Rough figures, taken from calculations and perturbed at random

alpha-Al2O3, (C_Al + Zr_Al) complex by approximate HSE06 hybrid DFT (remark: C_Al–Zr_Al(-3) has rearranged away from the named sites; the host may rearrange around C_Al–Zr_Al(-3); the host may rearrange around C_Al(-3)) => binding energy for (C_Al–Zr_Al)′′′ formed from C_Al′′′ + Zr_Al× (energy cost of separating the pair) 2.48 eV
4H-SiC (P63mc, no. 186), (Cl_C + H_i) complex by approximate HSE06 hybrid DFT => binding energy for (Cl_C–H_i)× formed from Cl_C• + H_i′ (energy cost of separating the pair) 1.62 eV